None of the values below was calculated or measured; each is a machine-learned estimate of what the named method would yield. Some random noise has been added.

[ML-r2SCAN+rVV10] The relaxed work of separation for TiN(001) on tungsten carbide-type TaN(10-10) with 7.1 atoms of Cr per square nanometre where the two meet (remark: this method has passed no lab check, and failed one on pairs that react) is 2.90 J/m².
The ML-r2SCAN+rVV10 relaxed film-substrate work of separation for the Ni(111)/N-ended ε-Fe2N-type Ta2N(11-21) interface with Al impurities at 1.2e15 cm⁻² (remark: this method has passed no lab check, and failed one on pairs that react) is 2.5 J/m².
For SrO(001) (rock salt structure) covered first with N at a coverage of 0.23 ML and then with In(101) (remark: this method failed a lab check: a work of adhesion's change between two substrates), the work of separation (relaxed, with the impurity staying on whichever surface gives the lower energy) at the ML-r2SCAN+rVV10 level of theory is about 0.63 J/m².
We consider Cr(110) on baddeleyite-type HfO2(-111) with O at 3/4 monolayer coverage where the two meet (remark: this method failed a lab check: a work of adhesion's change between two substrates), for which the ML-r2SCAN+rVV10 impurity-modified work of separation is about 1.03 J/m².
The ML-r2SCAN+rVV10 number for the separation energy per unit area (after relaxation, impurity kept on the side that minimizes the energy) of Cu3Au(111)/C49-type TiSi2(111) with an amount of F equivalent to 0.46 ML between film and substrate (remark: this method has passed no lab check, and failed one on pairs that react) is 0.59 J/m².
